formula & symmetry & functional & formation energy from the elements [eV/atom] \\
\hline
SrLa$_2$Mg$_3$In$_4$ & P6$_3$/mmc, No. 194 & ML-r2SCAN & -0.48 \\
Hf$_{15}$Zr$_4$Sn$_2$As$_{12}$Pd$_{12}$ & P3m1, No. 156 & ML-r2SCAN & -0.97 \\
Pd$_4$Cu$_4$Au$_3$ & Immm, No. 71 & ML-r2SCAN & -0.10 \\
V$_3$TiTe$_8$ & P$\bar{3}$m1, No. 164 & ML-r2SCAN+D4 & -0.53 \\